Surrogate-model predictions

crystal	symmetry	system	theory	migration barrier [eV]
HfO2	P21/c	Cu migration by the interstitial mechanism, monoclinic, charge -1	ML-DFT-r2SCAN	1.91